Estimates, from a fitted model

Columns: ML-estimated elastic stiffness c_11 [GPa]; ML-estimated formation enthalpy [eV per atom]
titanium orthosilicate (TiSiO4) is 338 -3.20
CaMn3PdF10 is 114 -2.93
Fe0.95Ni0.05 is 211 0.02
Cs2SBr6 (Fm-3m) is 18.6 -1.01
PbMg0.21Nb0.79O3 is 152 -2.29
K3TbH9SeF13 is 35.0 -2.25
Co3Al (P6_3/mmc) is 243 -0.26
Mo0.95Ta0.05 is 454 -0.03